Compound  Symmetry  Case  Theory  Remark  Result
Cd4ZnS5  R3m  Na on Zn's site, in the growth that favours it most  ML-r2SCAN with HSE06 band edges  further charges may be stable  formation energy with Fermi level in mid gap 0.33 eV
indium niobate (010) (P2/c) on top of tantalum oxynitride (100) (P2_1/c)  -  -  ML-r2SCAN+rVV10  this method failed a lab check  work of separation 1.96 J/m²
Ni2P2O7  C2/m  (104) surface, from the bulk band edges  ML-r2SCAN+U  -  ionization potential 8.45 eV
tetragonal SnAu12Zr3  P4/mmm, #123  -  ML-DFT (r2SCAN)  -  estimated band gap 0.00 eV